Surrogate-model predictions

{"compound": "quartz-type germanium(IV) oxide", "system": "gallium-phosphorus pair (Ga(O)–P(Ge))", "method": "estimated HSE06", "pairing energy (Ga(O)^× + P(Ge)^• → (Ga(O)–P(Ge))^•, positive means attraction) [eV]": 0.93}